Compound	Space group	Case	Method	Remark	Result
Cs5P3Sn	C2/m, #12	v_P, at the defect's most favorable μ limit	ML-r2SCAN with HSE06 band edges	further charges may be stable	formation energy (EF = Eg/2) 0.47 eV
Cd2MgSSe2	Cmc2_1, #36	N_S, at the defect's most favorable μ limit	ML-r2SCAN+rVV10 with HSE06 band edges	further charges may be stable	formation energy (EF = Eg/2) 2.29 eV
Ba3Sn2	P43212	Cr on Sn's site, in the growth that favours it most	ML-r2SCAN with HSE06 band edges	further charges may be stable	formation energy (EF = Eg/2) 1.73 eV
MgS	P3m1	Cu on Mg's site, in the growth that favours it most	ML-r2SCAN with HSE06 band edges	further charges may be stable	formation energy (EF = Eg/2) 0.64 eV
N2Se2Te	C2/m, #12	Se_Te, at the defect's most favorable μ limit	ML-r2SCAN+rVV10 with HSE06 band edges	further charges may be stable	formation energy (EF = Eg/2) -0.09 eV
ordered Mg0.5Hg0.5O	R-3m, #166	Mn_Mg	an ML model of the study of a defect (r2SCAN, against HSE06's band edges, with one trapped carrier's self-interaction removed)	further charges may be stable	ΔEf of the defect at midgap under optimal growth conditions for its formation 0.51 eV
α-Ge3N4	-	Bi_Ge	an ML model of the study of a defect (r2SCAN, against HSE06's band edges)	further charges may be stable	ΔEf of the defect at midgap under optimal growth conditions for its formation 3.64 eV
Bi2SeTe2	R-3m, #166	Zr_Te, at the defect's most favorable μ limit	ML-r2SCAN+rVV10 with HSE06 band edges	further charges may be stable	formation energy (EF = Eg/2) 1.83 eV
SrMg2Bi2	P-3m1	Al on Mg's site, in the growth that favours it most	ML-r2SCAN+rVV10 with HSE06 band edges	further charges may be stable	formation energy (EF = Eg/2) 0.50 eV
Be4Se5Zn	I-4, #82	Li_Be	an ML model of the study of a defect (r2SCAN+rVV10, against HSE06's band edges, with one trapped carrier's self-interaction removed)	further charges may be stable	ΔEf of the defect at midgap under optimal growth conditions for its formation -0.20 eV
ordered CuIn0.5Al0.5S2	I-4, #82	Co_Cu, at the defect's most favorable μ limit	ML-r2SCAN with HSE06 band edges	further charges may be stable	formation energy (EF = Eg/2) 0.23 eV
C2O6RbSm	C2/c, #15	Rb_Sm, at the defect's most favorable μ limit	ML-r2SCAN with HSE06 band edges	further charges may be stable	formation energy (EF = Eg/2) 0.43 eV
LiInMo3O8	P3m1	interstitial P, in the growth that favours it most	ML-r2SCAN with HSE06 band edges	further charges may be stable	formation energy (EF = Eg/2) 3.87 eV
BeK2S4Si	P2/c, #13	S_i, at the defect's most favorable μ limit	ML-r2SCAN with HSE06 band edges	further charges may be stable	formation energy (EF = Eg/2) 0.86 eV
Zn4(P2S6)3	C2/m	Cl on S's site, in the growth that favours it most	ML-r2SCAN+rVV10 with HSE06 band edges	further charges may be stable	formation energy (EF = Eg/2) 1.25 eV
ordered In0.875Al0.125Sb	F-43m, #216	S_i	an ML model of the study of a defect (r2SCAN+rVV10, against HSE06's band edges)	further charges may be stable	ΔEf of the defect at midgap under optimal growth conditions for its formation 2.18 eV